Machine-learning estimates, not calculations

ML-predicted HSE06 predicts that Ga on Al's site next to interstitial K in α-Al2O3 (remark: shallow levels aren't counted) has a +1/-1 ionization level above the VBM of 6.71 eV. ML-predicted HSE06 predicts that interstitial Li next to interstitial Li in monoclinic HfO2 (P21/c) (remark: shallow levels aren't counted) has a ε(+2/0) − E_V of 4.99 eV. ML-HSE06 gives S on O's site next to interstitial Mn in hexagonal La2O3 (remark: shallow levels aren't counted) a transition level for +5/+3 relative to the VBM of 1.61 eV. surrogate HSE06 gives the Nb_Ga-Mn_i pair in wurtzite GaN (remark: shallow levels aren't counted) a transition level above valence band (+2/+1) of 1.73 eV. surrogate HSE06 gives substitutional N on the P site next to Cl at a site normally held by P in zinc-blende GaP (F-43m) (remark: shallow levels aren't counted) a transition level above valence band (+1/0) of 1.49 eV. ML-predicted HSE06 gives a complex of Si on the F sublattice and a single Re atom replacing Ca at nearest-neighbour separation in fluorite CaF2 (remark: shallow levels aren't counted) a thermodynamic charge transition level (-2/-3) from the valence band of 9.03 eV. ML-HSE06 gives the Cu-on-Ga substitution paired with the V_Ga defect at nearest-neighbour distance in beta-Ga2O3 (C2/m) (remark: shallow levels aren't counted) a transition level above valence band (-3/-4) of 2.77 eV. estimated HSE06 gives a complex of a Ga atom occupying a Ge site and an extra, interstitial N atom in germanium (remark: shallow levels aren't counted) a 0/-1 level relative to the VBM of 0.7 eV. ML-DFT-HSE06 gives a silicon self-interstitial complexed with vanadium in an interstitial position in diamond cubic Si (remark: shallow levels aren't counted) a transition level above valence band (+1/0) of 0.78 eV. ML-HSE06 gives W occupying one Mo site next to Ti at a site normally held by Mo in 2H-MoS2 (P63/mmc) (remark: shallow levels aren't counted) a transition level above valence band (-1/-2) of 0.66 eV. ML-estimated HSE06 gives one Ti atom in place of a host Zr atom with As substituting for O as its nearest neighbour in Hf0.5Zr0.5O2 in hafnia's polar orthorhombic form, with Hf and Zr in alternate (001) planes (remark: shallow levels aren't counted) a +5/+3 thermodynamic level (from VBM) of 1.78 eV. ML-estimated HSE06 gives S at a site normally held by Si immediately neighbouring the Pd-on-Si substitution in 4H-SiC (P63mc) (remark: shallow levels aren't counted) a 0/-1 ionization level above the VBM of 2.71 eV. ML-HSE06 gives one Al atom in place of a host Mg atom immediately neighbouring Zr occupying one Mg site in MgO (Fm-3m) (remark: shallow levels aren't counted) a (+2/+1) level measured from the valence band maximum of 5.09 eV. ML-HSE06 gives a complex of I in place of one O atom and a Zr_In substitution in bixbyite In2O3 (remark: shallow levels aren't counted) a +4/+2 ionization level above the VBM of 0.29 eV. estimated HSE06 gives fluorine at an oxygen site next to niobium substituting for germanium in rutile GeO2 (P42/mnm) (remark: shallow levels aren't counted) a E(+2/0) − E_VBM of 3.64 eV. surrogate HSE06 predicts that a V_Si vacancy beside Nb in place of one Ge atom in zinc-blende SiGe (F-43m) (an ordered alloy) (remark: shallow levels aren't counted) has a thermodynamic charge transition level (-1/-2) from the valence band of 0.79 eV. surrogate HSE06 predicts that phosphorus at an oxygen site beside niobium on the tin site in rutile SnO2 (P42/mnm) (remark: shallow levels aren't counted) has a E(+4/+2) − E_VBM of 1.21 eV. estimated HSE06 predicts that the 1NN complex of substitutional Ga on the Ti site with Sr at a site normally held by Ti in rutile TiO2 (remark: shallow levels aren't counted) has a ε(-1/-3) − E_V of 0.94 eV. surrogate HSE06 predicts that Ga at a site normally held by Zr in the first coordination shell of Sn on the Zr sublattice in monoclinic ZrO2 (remark: shallow levels aren't counted) has a -1/-3 level relative to the VBM of 4.26 eV. surrogate HSE06 predicts that substitutional Te on the O site as a nearest neighbour of the Sc-on-Si substitution in α-quartz SiO2 (remark: shallow levels aren't counted) has a transition level for +2/+1 relative to the VBM of 1.15 eV. ML-predicted HSE06 gives a nearest-neighbor pair of the Te vacancy and Si replacing a Cd atom in zinc-blende CdTe (remark: shallow levels aren't counted) a transition level above valence band (+2/0) of 1.14 eV. estimated HSE06 predicts that the nearest-neighbour pair of a vacant Zn site and Cr at an interstitial site in ZnTe (F-43m) (remark: shallow levels aren't counted) has a transition level above valence band (+1/0) of 0.01 eV. ML-estimated HSE06 gives Ca replacing a La atom next to a C atom at an interstitial site in rhombohedral perovskite LaAlO3 (remark: shallow levels aren't counted) a transition level for -2/-3 relative to the VBM of 4.37 eV. surrogate HSE06 gives a single P atom replacing In in the first coordination shell of Na occupying one In site in crystalline InGaZnO4, with Ga and Zn ordered in rows (remark: shallow levels aren't counted) a +1/0 thermodynamic level (from VBM) of 0.51 eV. surrogate HSE06 predicts that the nearest-neighbour configuration of the Fe_i defect and the Ca-on-W substitution in bulk 2H-WS2 (remark: shallow levels aren't counted) has a thermodynamic charge transition level (0/-1) from the valence band of 1.17 eV. estimated HSE06 gives Nb on the Si sublattice as a nearest neighbour of a single Al atom replacing Si in β-Si3N4 (remark: shallow levels aren't counted) a E(0/-1) − E_VBM of 3.79 eV. surrogate HSE06 gives the nearest-neighbour pair of one In atom in place of a host Zn atom and the Al_Zn substitutional defect in cubic ZnS (remark: shallow levels aren't counted) a transition level above valence band (+2/+1) of 2.76 eV. ML-estimated HSE06 gives the Ga_As-Ga_As complex in cubic BAs (F-43m) (remark: shallow levels aren't counted) an energy of the -1/-2 transition above the valence band top of 0.94 eV. ML-estimated HSE06 predicts that Ti on Ga's site next to interstitial Cl in zinc-blende GaSb (remark: shallow levels aren't counted) has a thermodynamic +2/0 level above the valence band of 0.15 eV. ML-HSE06 predicts that the Al_C-Li_i pair in diamond (remark: shallow levels aren't counted) has a transition level above valence band (+1/0) of 0.29 eV. ML-predicted HSE06 predicts that substitutional C on the O site and the Ga_Zn substitutional defect side by side in wurtzite ZnO (remark: shallow levels aren't counted) has a transition level above valence band (+1/0) of 1.21 eV. surrogate HSE06 gives an extra, interstitial carbon atom beside scandium at an aluminum site in 2H-AlN (remark: shallow levels aren't counted) an energy of the 0/-1 transition above the valence band top of 3.44 eV.